Estimated by a model fitted to DFT

crystal	symmetry	system	method	remark	result
ZrO2	P42/nmc	As migration by the vacancy mechanism, tetragonal, on O's site, paired with a vacancy of O, charge +1	surrogate DFT-HSE06	-	migration barrier 2.23 eV
carbon	Fd-3m	Be–Be defect pair (Be_{i}–Be_{i})	estimated DFT-HSE06	-	Eb for EF at the VBM (energy released on pairing) -0.53 eV
2H-WSe2	P63/mmc	Re on W's site next to Re on W's site	ML-predicted DFT-HSE06	shallow levels aren't counted	charge-state transition level (2+/+) referenced to the VBM 0.49 eV
zincite (zinc oxide)	-	Ta–Al defect pair (Ta_{Zn}–Al_{Zn})	estimated DFT-HSE06	shallow levels aren't counted	charge-state transition level (4+/3+) referenced to the VBM 1.39 eV
cassiterite (tin dioxide)	-	Cl–Ca defect pair (Cl_{O}–Ca_{Sn})	surrogate DFT-HSE06	-	Eb for neutral pair from neutral constituents (energy released on pairing) 3.37 eV
zinc-blende ZnSe	-	B on Zn's site next to interstitial O	ML-predicted DFT-HSE06	shallow levels aren't counted	charge-state transition level (+/-) referenced to the VBM 2.41 eV
zinc-blende ZnS	F-43m	In on Zn's site next to Mg on Zn's site	ML-predicted DFT-HSE06	-	Eb for (In_{Zn}–Mg_{Zn})^{•} formed from In_{Zn}^{•} + Mg_{Zn}^{×} (energy released on pairing) 0.06 eV
monoclinic hafnium oxide	P2_1/c	N–N defect pair (N_{O}–N_{O})	estimated DFT-HSE06	shallow levels aren't counted	charge-state transition level (3+/2+) referenced to the VBM 2.03 eV
wurtzite beryllium oxide	-	W_{i} migration, q=+3	surrogate DFT-r2SCAN	-	migration barrier 2.35 eV
corundum alumina	-	As_{i} migration, q=+1	ML-estimated DFT-r2SCAN	-	migration barrier 2.17 eV
HfSiO4	I41/amd	Ag on Si's site next to Be on Hf's site	surrogate DFT-HSE06	-	Eb for (Ag_{Si}–Be_{Hf})^{×} formed from Ag_{Si}^{×} + Be_{Hf}^{×} (energy released on pairing) 2.03 eV
Ga2O3	C2/m	N migration by the vacancy mechanism, β-phase, on O's site, paired with a vacancy of O, charge +3	ML-estimated DFT-r2SCAN	-	migration barrier 1.88 eV